According to ML-HSE06, on the structure from r2SCAN, NiO6Ta2 (space group Pbcn) has a high-frequency dielectric constant of 4.73.
At the ML-HSE06 hybrid DFT level, Ag2Se4SiZn (space group I-42m) shows a high-frequency dielectric constant of 6.50.
According to ML-r2SCAN meta-GGA, BiF3In2O3 (space group Pmn21) has a high-frequency dielectric constant of 3.84.
According to ML-HSE06 hybrid DFT, F4Fr3Rb (space group Cmmm) has a high-frequency dielectric constant of 2.29.
According to ML-HSE06 hybrid DFT, Po(C2S4)2·2H2O (space group C2/c) has a high-frequency dielectric constant of 4.48.
According to ML-r2SCAN meta-GGA, Ag2CuPS4 (space group I-4) has a high-frequency dielectric constant of 7.34.
At the ML-HSE06 hybrid DFT level, Mg23PbS32Zn8 (space group P-42m) shows a high-frequency dielectric constant of 4.20.
According to ML-HSE06 hybrid DFT, Sn4Al6O12Te (space group I-43m) has a high-frequency dielectric constant of 3.67.